Every entry in this file is a machine-learned estimate of what the listed functional would return, not a calculated or measured result. Some random noise has been added.

In surrogate HSE06 hybrid DFT, the overall cluster binding energy (all species neutral, positive when more stable than the fully separated parts) associated with a vacancy with one Mg and one In on neighbouring lattice sites in diamond-cubic germanium is about 2.7 eV.
The surrogate r2SCAN meta-GGA functional places the interfacial segregation energy for the Zr5Ge3/Si(111) interface with the C-on-Si substitution (remark: an idealized interface) at -1.8 eV.
[surrogate r2SCAN+rVV10] The impurity-modified work of separation for Be(0001) on YB2(10-11) (aluminium diboride type) with 2.5e14 N atoms per square centimetre trapped beneath the film (remark: this method has passed no lab check, and failed one on pairs that react) is 2.4 J m⁻².
The surrogate HSE06 hybrid DFT binding energy (positive if they attract) (between neutral defects) for the complex formed by Ag at an interstitial site and S at an interstitial site in germanium (Ge) is 0.78 eV.
The surrogate r2SCAN meta-GGA functional places the dopant segregation energy (positive if the dopant prefers the semiconductor interior to every interface site) for Mg on the Si sublattice at the interface of Si(111) with an overlayer of Nb3Ir (remark: an idealized interface) at -3.2 eV.
Entry for the Cu(111)/B-ended HfB2(0001) (aluminium diboride type) junction incorporating S at 0.23 monolayer coverage (remark: not checked against measurements): surrogate r2SCAN meta-GGA relaxed film-substrate work of separation = about 1.19 J m⁻².
According to surrogate HSE06 hybrid DFT, the binding energy (neutral defects, isolated defects minus complex) for a cobalt–gold defect pair (Co_i–Au_Si) in zinc-blende SiGe (an ordered alloy) equals 1.50 eV.
Within the surrogate r2SCAN meta-GGA approximation, the work of separation (relaxed, with the impurity staying on whichever surface gives the lower energy) for W(110) bonded to HfO2(210) (polar orthorhombic hafnia structure) with 6.1e14 Si atoms per square centimetre in between (remark: not checked against measurements) takes the value 1.0 J m⁻².
Question: For Cu(111) on YTaO4(010) (M′-fergusonite type) with 4.7e14 C atoms per square centimetre where the two meet (remark: this method failed a lab check: a work of adhesion's change between two substrates), what is the work of separation after relaxation in surrogate r2SCAN+rVV10? Answer: 0.4 J m⁻².
Here the trapping energy (energy released when the neutral cluster binds one more neutral interstitial) for the complex formed when interstitial Ta joins a vacancy with one Mg on neighbouring lattice sites in diamond-cubic germanium is given by surrogate HSE06 hybrid DFT as 2.7 eV.
The complex binding energy (neutral defects, positive means attraction) that surrogate HSE06 hybrid DFT assigns to Al on Zn's site next to interstitial N in zinc-blende ZnS (F-43m) is 3.4 eV.
Turning to an extra Pd atom between lattice sites in the interfacial region of ScPt (relaxed from COD 1523662)/SiGe(001) (remark: an idealized interface), the surrogate r2SCAN meta-GGA energy of segregation (dopant at the optimal interface site minus dopant in the semiconductor) amounts to -1.3 eV.
What does surrogate r2SCAN meta-GGA give for the dopant segregation energy (positive if the dopant prefers the semiconductor interior to every interface site) of the C_Si substitutional defect in the interfacial region of Ti3Rh5/SiGe(110) (remark: an idealized interface)? -0.33 eV.
We consider the Na-Zr pair (Na<sub>i</sub>–Zr<sub>i</sub>) in InGaZnO<sub>4</sub> (IGZO) (P2/m, no. 10, long-range-ordered alloy), for which the surrogate HSE06 hybrid DFT binding energy E<sub>b</sub> for neutral pair from neutral constituents (isolated defects minus complex) is -0.2 eV.
According to surrogate HSE06 hybrid DFT, the Eb for neutral defects (isolated defects minus complex) for the Al interstitial complexed with C substituting for O (Al_i–C_O) in zircon (ZrSiO4) equals 5.18 eV.
If surrogate r2SCAN meta-GGA is used for TaN(001) (rock salt structure) covered first with S impurities at 1.2e15 cm⁻² and then with CuZn(110) (remark: not checked against measurements), the resulting interfacial work of separation (both surfaces relaxed, impurity retained by the one that binds it more strongly) is about 0.69 J m⁻².
